Estimates, from a fitted model

For each compound: ML-estimated volume per atom [Å³]; ML-estimated thermal conductivity λ [W/(m K)]; ML-estimated highest phonon frequency [wavenumbers]; ML-estimated formation enthalpy [eV/atom]
Be13Er 9.48, 52, 870, -0.18
KSrPSe4 29.7, 1.0, 437, -1.16
Na18AlGe3As11 24.5, 1.2, 334, -0.54
Li2Pb2S2O7 14.44, 1.4, 1005, -1.66
Er7Mg2NCl12 23.8, 1.1, 432, -2.13
RbTbTl6As6O20 17.60, 1.0, 892, -1.57
C2H7O2V 8.83, 2.0, 3168, -0.65
K3V2AsSe11 27.4, 0.69, 382, -0.71
monoclinic Na2Sr2Al2VO4F9 (P21/c) 12.69, 1.9, 873, -3.44
In5KO8 13.61, 6.3, 656, -1.91
BIrTe 16.79, 18, 669, -0.24
KLi8C4S2O3N 13.82, 2.0, 1739, -1.22
Rb2Zr2NiH12O6F12 11.57, 1.2, 2424, -2.20
tetragonal CsRhS2O6 (I-42d) 16.13, 2.1, 1037, -1.45
Li2Nb4Ge4O19 11.53, 2.3, 951, -2.45
Gd0.4Y0.6VO4 13.55, 7.1, 893, -3.17
AlH5C2SI3 21.1, 1.4, 2998, -0.31
Nb0.7CoSb1.3O6 11.29, 4.5, 852, -1.90
MgBa4Si4O13 15.26, 1.9, 1044, -3.36
orthorhombic BiNO4 (Pnma) 13.37, 1.1, 1460, -0.66
Eu2LiCl5 24.2, 1.2, 269, -2.60
SmGaNi 18.84, 10, 219, -0.61
Nd5Tl3I 30.2, 3.7, 149, -0.68
Rb6Sc21Se34Cl 26.1, 1.8, 300, -1.87